- CsOsC3O3K3 (space group P21/c): ML-DFT-r2SCAN bulk modulus K 24.1 GPa
- CaSr(PO4)(OH) (space group Pnnm): ML-DFT-r2SCAN bulk modulus K 78 GPa
- ZrPt5 (space group Cmmm): ML-DFT-r2SCAN bulk modulus K 244 GPa
- Y2PdAgGe4 (space group P3m1): ML-DFT-r2SCAN bulk modulus K 91 GPa
- Mn2Co6Sn7Pb (space group P4/nmm): ML-DFT-r2SCAN bulk modulus K 82 GPa
- Ag2Au (space group I4/mmm): ML-DFT-r2SCAN bulk modulus K 117 GPa
- Ti4SiCu (space group P4/mmm): ML-DFT-r2SCAN bulk modulus K 136 GPa
- YIr2Ga5 (space group Immm): ML-DFT-r2SCAN bulk modulus K 112 GPa
- Mg6PdIn3 (space group P21/m): ML-r2SCAN+rVV10 bulk modulus K 53 GPa
- LuIrPtB3C3Bi (space group R3): ML-DFT-r2SCAN bulk modulus K 151 GPa
- CuCdScS3 (space group R3m): ML-DFT-r2SCAN bulk modulus K 77 GPa
- BaZn2(AsO4)2 (space group Pm): ML-DFT-r2SCAN bulk modulus K 56 GPa
- La3Ag4Al2 (space group Amm2): ML-DFT-r2SCAN bulk modulus K 63 GPa
- KMoO3 (space group Pnma): ML-DFT-r2SCAN bulk modulus K 145 GPa
- Sc5SrTe5 (space group P63/mmc): ML-r2SCAN+rVV10 bulk modulus K 63 GPa
- SrIrBa3 (space group I4mm): ML-DFT-r2SCAN bulk modulus K 14.4 GPa
- TaV12Ga7 (space group P4/mbm): ML-DFT-r2SCAN bulk modulus K 140 GPa
- P2Te3O11 (space group P21/c): ML-DFT-r2SCAN bulk modulus K 36.9 GPa
- Pb2Nd2O7 (space group Fd-3m): ML-r2SCAN+rVV10 bulk modulus K 157 GPa
- LaPdGa6 (space group P4/mmm): ML-r2SCAN+rVV10 bulk modulus K 91 GPa
- BaLa2MgO5 (space group Pnma): ML-r2SCAN+rVV10 bulk modulus K 117 GPa
- HfZr2SnO8 (space group P2): ML-DFT-r2SCAN bulk modulus K 189 GPa
- Y4P3S (space group I4/mmm): ML-DFT-r2SCAN bulk modulus K 93 GPa
- Gd2OS2 (space group P4/nmm): ML-r2SCAN+D4 bulk modulus K 93 GPa